# Machine-learning estimates for possibly hypothetical materials (not simulated directly)

ML-RPBE predicts that the (100) surface of Al3 Dy2 in Cmce has an adsorption energy of H by RPBE of -0.45 eV.
ML-r2SCAN meta-GGA gives the (001) surface of Al2 Ca1 Si2 in Pnma an adsorption energy of H by r2SCAN of -0.37 eV.
ML-RPBE predicts that the (210) surface of Cd1 Ga1 Mg1 in Pnma has an adsorption energy of CO by RPBE of -0.24 eV.
ML-r2SCAN meta-GGA predicts that the (101) surface of Al4 Ir3 Mn1 in Pmmm has an adsorption energy of S by r2SCAN of -2.06 eV.
ML-r2SCAN meta-GGA predicts that the (11$\bar{2}$0) surface of Ga1 Ir3 V2 in P$\bar{3}$m1 has an adsorption energy of CO by r2SCAN of -2.19 eV.
ML-r2SCAN meta-GGA predicts that the (130) surface of Ga1 S2 Tm4 in Cmcm has an adsorption energy of H by r2SCAN of -1.19 eV.
ML-r2SCAN meta-GGA predicts that the (12$\bar{3}$0) surface of Ca3 Ir1 N3 in P6$_{3}$/m has an adsorption energy of H by r2SCAN of -1.01 eV.
ML-r2SCAN meta-GGA gives the (100) surface of ZrPtAgIn in F-43m an adsorption energy of OOH by r2SCAN of 2.29 eV.
an ML model of the study of adsorption in HSE06+D4 (starting from r2SCAN's structures) gives the (110) surface of Hf2 O7 Si2 in C2/m an adsorption energy of H2O by HSE06+D4 of -1.27 eV.
ML-RPBE predicts that the (0001) surface of Ag1 S2 Tb1 in R$\bar{3}$m has an adsorption energy of O by RPBE of 2.30 eV.
ML-RPBE predicts that the (40-1) surface of Tb3Ir2Ge4 in C2/m has an adsorption energy of COOH by RPBE of -1.58 eV.
ML-RPBE gives the (11$\bar{2}$0) surface of Ir1 O6 Sr4 in R$\bar{3}$c an adsorption energy of O by RPBE of 1.50 eV.
ML-r2SCAN meta-GGA predicts that the (10-17) surface of MnPdTe2 in R3m has an adsorption energy of H2O by r2SCAN of -0.46 eV.
ML-RPBE predicts that the (010) surface of NiPbSi in Cmcm has an adsorption energy of CH3 by RPBE of 1.26 eV.
ML-RPBE gives the (100) surface of ZrNbGa in Cmce an adsorption energy of H by RPBE of -0.52 eV.
an ML model of the study of adsorption in HSE06+D4 (starting from r2SCAN's structures) predicts that the (010) surface of Fe1 Nb1 O4 in Cmmm has an adsorption energy of O by HSE06+D4 of 3.63 eV.
an ML model of the study of adsorption in HSE06 (starting from r2SCAN's structures) gives the (10$\bar{1}$0) surface of K6 P4 W1 in P6$_{3}$mc an adsorption energy of S by HSE06 of -1.47 eV.
ML-r2SCAN meta-GGA predicts that the (001) surface of Bi3 Na4 O16 Pt1 Ru4 in P2$_{1}$/m has an adsorption energy of CH3 by r2SCAN of 0.39 eV.
an ML model of the study of adsorption in HSE06 (starting from r2SCAN's structures) predicts that the (021) surface of Au1 Ca3 Pd2 in Cmmm has an adsorption energy of H by HSE06 of -0.46 eV.
ML-r2SCAN meta-GGA gives the (10$\bar{1}$4) surface of C2 Hf1 Zr1 in R$\bar{3}$m an adsorption energy of OOH by r2SCAN of 2.97 eV.
ML-RPBE predicts that the (10$\bar{1}$0) surface of In1 Ni1 Th1 in P$\bar{6}$2m has an adsorption energy of CO by RPBE of -1.76 eV.
ML-RPBE predicts that the (010) surface of Fe1 In5 in Cmmm has an adsorption energy of H by RPBE of 0.38 eV.
an ML model of the study of adsorption in HSE06+D4 (starting from r2SCAN's structures) gives the (10-11) surface of YTi7PdN6 in R-3m an adsorption energy of CO by HSE06+D4 of -2.77 eV.
ML-r2SCAN meta-GGA predicts that the (10$\bar{1}$0) surface of Er5 Fe19 Tc12 in P$\bar{6}$2m has an adsorption energy of O by r2SCAN of -2.63 eV.
an ML model of the study of adsorption in HSE06+D4 (starting from r2SCAN's structures) gives the (010) surface of Ba4 K1 O1 Sb3 in Cm an adsorption energy of N2 by HSE06+D4 of 0.60 eV.
ML-r2SCAN meta-GGA predicts that the (001) surface of Hf5 N1 Sb3 Sc1 in Cm has an adsorption energy of CO by r2SCAN of -2.51 eV.
an ML model of the study of adsorption in HSE06+D4 (starting from r2SCAN's structures) predicts that the (100) surface of Br1 Ga1 Te1 in C2/m has an adsorption energy of COOH by HSE06+D4 of 0.66 eV.
ML-RPBE predicts that the (112) surface of Bi2 Fe5 in C2/m has an adsorption energy of S by RPBE of -1.37 eV.
an ML model of the study of adsorption in HSE06 (starting from r2SCAN's structures) gives the (210) surface of perovskite SmInO$_{3}$ an adsorption energy of F by HSE06 of 0.36 eV.
ML-r2SCAN meta-GGA gives the (22-41) surface of Y5Ru19P12 in P-62m an adsorption energy of NH3 by r2SCAN of -1.28 eV.
an ML model of the study of adsorption in HSE06 (starting from r2SCAN's structures) gives the (001) surface of Au6 Mg2 Ti3 Zr17 in P4/mmm an adsorption energy of O by HSE06 of -2.42 eV.
an ML model of the study of adsorption in HSE06 (starting from r2SCAN's structures) predicts that the (10$\bar{1}$0) surface of S1 Zr1 in P6$_{3}$/mmc has an adsorption energy of S by HSE06 of -2.51 eV.